ML estimates (not calculations):

Calculations on the (001) facet of CH8AsN3O4 [P21/c, no. 14] with ML-r2SCAN meta-GGA yield an ionization potential of 6.75 eV.